1. Ga2NZn in P6_3/mmc, no. 194: ML-r²SCAN volume 14 Å³/atom
2. Mg3STe2 in P3m1, no. 156: ML-r2SCAN+rVV10 volume 29 Å³/atom
3. Li3UN3 in Pm-3m: ML-r²SCAN volume 12 Å³/atom
4. Li21MgZr12O35(NO2) in Pm: ML-HSE volume 10 Å³/atom
5. CoO48W12Y11 in C2/m, no. 12: ML-r2SCAN+U volume 12 Å³/atom
6. PbRhIO6 in C2: ML-r²SCAN volume 14 Å³/atom
7. Al3O14Re4 in P2_1/c, no. 14: ML-r²SCAN volume 10.2 Å³/atom
8. Li3Sb3SeSnTe6 in R3, no. 146: ML-r²SCAN volume 30 Å³/atom